Predictions of a model fitted to DFT for real and hypothetical materials (not simulated directly)

ML-DFT-HSE06 run on monoclinic C8H8N8S2Zn (space group Cm) finished: estimated band gap = 4.95 eV
ML-DFT-r2SCAN run on trigonal Ga35Ge2P35 (space group P3m1) finished: E_form = -0.48 eV per atom
ML-DFT-r2SCAN run on hexagonal YAgSn (space group P63mc), (10-10) facet finished: E_vac − E_F = 3.50 eV
ML-r2SCAN+U+rVV10 run on triclinic TlFeO(CO3) (space group P-1) finished: electron band mass = 13.1 m0
ML-DFT-r2SCAN run on orthorhombic Ag2AuSbS4 (space group Pmn21), (010) facet finished: surface energy σ = 0.14 J m-2
ML-r2SCAN+rVV10 run on glassy Si0.66Ca0.29P0.05O1.017N0.479 (remark: a learned potential made the glass) finished: density = 2.78 g/cm^3
ML-r2SCAN+rVV10 run on Ta(110) on Sr-ended SrSnO3(010) (orthorhombic perovskite structure) (remark: this method failed a lab check) finished: work of separation = 1.47 J m-2
an ML model of a dielectric-dependent hybrid+SOC run on K0.5Na0.5Ta0.75Nb0.25O3/YScO3 on BaTiO3(001) (remark: this method failed a lab check) finished: valence-band edge of K0.5Na0.5Ta0.75Nb0.25O3 above that of YScO3 = 0.00 eV
ML-r2SCAN+U run on LaFeF6 (space group P21/m) finished: E_form = -3.54 eV per atom
ML-DFT-r2SCAN run on CrO(SeO4) (space group I4/mmm) finished: m_h* = 1.86 m0
ML-DFT-r2SCAN run on orthorhombic Cu2GeS3 (space group Imm2), Cu_Ge–Ge_Cu double antisite, charge: 0 finished: E_f (close antisite pair) = 1.49 eV
ML-DFT-r2SCAN run on monoclinic Mg9ScZr8O18 (space group C2/m) finished: shear modulus G = 119 GPa